{"formula": "amorphous Sb56In34Zn10 oxide", "xc": "ML-r2SCAN meta-GGA", "remark": "a learned potential made the glass", "static dielectric constant": 15.1}
{"formula": "β-AlGaO3/β-AlIn0.25Ga0.75O3 on β-Ga2O3(−201)", "xc": "an ML model of a dielectric-dependent hybrid + SOC", "remark": "this method failed a lab check", "hole barrier from β-AlGaO3 into β-AlIn0.25Ga0.75O3 [eV]": -0.14}
{"formula": "a-TiO2/4H-SiC interface", "xc": "ML-r2SCAN with hybrid band edges", "remark": "a learned potential made the glass; this method failed a lab check", "electron tunneling barrier [eV]": -0.44}
{"formula": "CuBeGaSe3", "sg": "Cm", "case": "Cr on Ga's site, in the growth that favours it most", "xc": "ML-r2SCAN with HSE06 band edges", "remark": "further charges may be stable", "formation energy with the Fermi level at midgap [eV]": 0.83}
{"formula": "LaMoO4", "sg": "Cmc21", "xc": "ML-r2SCAN meta-GGA", "G [GPa]": 58}
{"formula": "LiAgS2", "sg": "Pmc21", "xc": "ML-r2SCAN+rVV10", "G [GPa]": 12.9}
{"formula": "TaNi3", "sg": "Pm-3m", "xc": "ML-r2SCAN+rVV10", "formation energy from the elements [eV atom⁻¹]": -0.22}
{"formula": "ordered Sn0.125Ge0.875Te", "sg": "R3m", "case": "F(Te) center, in the growth that favours it most", "xc": "ML-r2SCAN+rVV10 with HSE06 band edges", "remark": "further charges may be stable", "formation energy with the Fermi level at midgap [eV]": 1.62}
{"formula": "MgLa on AlSb(001)", "xc": "ML-r2SCAN meta-GGA", "interfacial energy [J m⁻²]": -1.30}
{"formula": "Ca2HfMg2In2Ni", "sg": "Immm", "xc": "ML-r2SCAN meta-GGA", "G [GPa]": 28.7}
{"formula": "CsTaOBr4", "sg": "C2", "xc": "ML-HSE06 hybrid DFT", "predicted band gap Eg [eV]": 3.29}
{"formula": "amorphous Nb84Sr16 oxide", "xc": "ML-r2SCAN+rVV10", "remark": "a learned potential made the glass", "density ρ [g/cm^3]": 4.38}
{"formula": "RbMoBr6", "sg": "C2/c", "xc": "ML-r2SCAN+U+rVV10", "mh [m0]": 2.63}
{"formula": "Sr2Mn4Cr6InS17", "sg": "P42/m", "xc": "ML-r2SCAN+rVV10", "average linear thermal expansion coefficient at room temperature [ppm/°C]": 9.6}
{"formula": "a-SiO2/a-HfO2 (oxide layer: 75% Dy + 25% Sr)", "xc": "ML-r2SCAN meta-GGA", "remark": "a learned potential made the glass; this method failed a lab check; the HfO2 is largely crystalline", "Vth shift [V]": -0.622}
{"formula": "non-crystalline Si-In-Ga-Ge-O (cation ratio Si:In:Ga:Ge = 35:34:17:14)", "xc": "ML-r2SCAN+rVV10", "remark": "a learned potential made the glass", "E-modulus [GPa]": 82}
{"formula": "Fm-3m Pt(111) on Fd-3m Mg2GeO4(110)", "xc": "ML-r2SCAN+rVV10", "remark": "this method failed a lab check", "ideal work of separation (W_sep) [J m⁻²]": 1.73}
{"formula": "AsAuO5", "sg": "Pnma", "case": "(011) face", "xc": "ML-r2SCAN meta-GGA", "surface energy per unit area [J m⁻²]": 0.33}
{"formula": "film of SnF4 (001) [I4/mmm] on MoTe2 (0001) [P63/mmc]", "xc": "ML-r2SCAN+rVV10 with HSE06 band edges", "hole barrier from SnF4 into MoTe2 [eV]": -5.25}
{"formula": "Hf5As4", "sg": "P-3m1", "case": "(0001) face", "xc": "ML-RPBE", "RPBE ΔE_ads(*Cl) [eV]": -2.53}
{"formula": "DyAlCO", "sg": "P2/m", "xc": "ML-r2SCAN+rVV10", "mh [m0]": 0.58}
{"formula": "a-Ge7Te88Se5", "xc": "ML-r2SCAN+rVV10", "remark": "a learned potential made the glass", "density ρ [g/cm^3]": 5.59}
{"formula": "TaPd3 in contact with Si (111), with S segregated at the interface", "xc": "ML-r2SCAN with HSE06 band edges", "remark": "this method failed a lab check", "n-type SBH [eV]": 0.50}
{"formula": "sodium germanate (Na2GeO3)", "sg": "Cc", "xc": "ML-HSE06, on the structure from r2SCAN+rVV10", "high-frequency dielectric constant (HSE06)": 2.53}